Surrogate-model predictions

{"formula": "monoclinic HfO2", "sg": "P21/c", "case": "Sr on Hf's site next to interstitial K", "xc": "ML-predicted hybrid DFT (HSE06)", "remark": "shallow levels aren't counted", "(+/-) defect level above the top of the valence band [eV]": 1.06}
{"formula": "sapphire (Al2O3)", "case": "H_i–Mn_i center", "xc": "ML-hybrid DFT (HSE06)", "remark": "shallow levels aren't counted", "(4+/3+) defect level above the top of the valence band [eV]": 1.38}
{"formula": "ceria (CeO2)", "case": "F_O–La_Ce center", "xc": "surrogate hybrid DFT (HSE06)", "remark": "shallow levels aren't counted", "(2+/+) defect level above the top of the valence band [eV]": 0.42}
{"formula": "zinc-blende GaP", "sg": "F-43m, #216", "case": "Re_Ga–Si_Ga center", "xc": "estimated hybrid DFT (HSE06)", "remark": "shallow levels aren't counted", "(2+/+) defect level above the top of the valence band [eV]": 0.62}
{"formula": "beta-Ga2O3", "sg": "C2/m", "case": "S on O's site next to Se on O's site", "xc": "ML-predicted hybrid DFT (HSE06)", "remark": "shallow levels aren't counted", "(4+/2+) defect level above the top of the valence band [eV]": 0.96}
{"formula": "zircon-type HfSiO4", "case": "W_Hf–W_Hf center", "xc": "estimated hybrid DFT (HSE06)", "remark": "shallow levels aren't counted", "(3+/2+) defect level above the top of the valence band [eV]": 2.45}
{"formula": "rhombohedral LaAlO3", "sg": "R-3c", "case": "Cd on Al's site next to interstitial H", "xc": "estimated hybrid DFT (HSE06)", "remark": "shallow levels aren't counted", "(+/0) defect level above the top of the valence band [eV]": 0.51}
{"formula": "hexagonal GaN", "case": "As_N–Cl_i center", "xc": "ML-predicted hybrid DFT (HSE06)", "remark": "shallow levels aren't counted", "(2+/+) defect level above the top of the valence band [eV]": 0.19}